Output of a DFT surrogate (not first-principles results).

[ML-DFT-r2SCAN] ordered Sr0.5Ca0.5Zn2 [#2], (100) face: surface energy per unit area = 0.77 J/m^2
[ML-DFT-r2SCAN] C6K2N8O [#70]: elastic shear modulus = 6.3 GPa